Estimates for ideal, clean interfaces

{"compound": "TiAl(101) on KMgF3(110) (cubic perovskite structure)", "method": "ML-estimated r2SCAN+rVV10", "remark": "this method failed a lab check: a work of adhesion's change between two substrates", "work of interfacial separation per unit area [J/m^2]": 0.71}
{"compound": "cubic K2O(111) on a rhombohedral RbTmS2(10-11) substrate", "method": "ML-estimated r2SCAN+rVV10", "interface separation energy [J/m^2]": 0.43}
{"compound": "tetragonal WSi2(101) on a zircon-type TbPO4(100) substrate", "method": "ML-estimated r2SCAN+rVV10", "remark": "this method failed a lab check: work of separation", "interface separation energy [J/m^2]": 0.88}
{"compound": "P63/mmc Nb2GaC(0001) on Fm-3m Pt(111)", "method": "ML-estimated r2SCAN+rVV10", "interface separation energy [J/m^2]": 6.01}
{"compound": "cubic Laves phase LuIr2(110) on a hexagonal YSi2(10-11) substrate", "method": "ML-estimated r2SCAN+rVV10", "interface separation energy [J/m^2]": 3.71}
{"compound": "hexagonal Ti3Se4(11-20) on a cubic Laves phase MgCu2(100) substrate", "method": "ML-estimated r2SCAN+rVV10", "interface separation energy [J/m^2]": 1}
{"compound": "Pnma CaZrO3(001) on Cmcm AgCuS(010)", "method": "ML-estimated r2SCAN+rVV10", "interface separation energy [J/m^2]": 0.64}
{"compound": "hexagonal AuSn(0001) on a hexagonal ZrNi3(10-10) substrate", "method": "ML-estimated r2SCAN+rVV10", "interface separation energy [J/m^2]": 2.85}
{"compound": "R32 Ni3Se2(10-11) on Pm-3n Mo3Si(100)", "method": "ML-estimated r2SCAN+rVV10", "interface separation energy [J/m^2]": 3.12}
{"compound": "cubic AlSb(100) on a B1 LiF(100) substrate", "method": "ML-estimated r2SCAN+rVV10", "interface separation energy [J/m^2]": 0.37}
{"compound": "orthorhombic PtGe2(010) on a tetragonal Pb2ZrTiO6(110) [perovskite (100)] substrate", "method": "ML-estimated r2SCAN+rVV10", "remark": "this method failed a lab check: work of separation", "interface separation energy [J/m^2]": 1.2}
{"compound": "Fm-3m Pb(111) on P63/mmc PtSn(10-10)", "method": "ML-estimated r2SCAN+rVV10", "interface separation energy [J/m^2]": 1.39}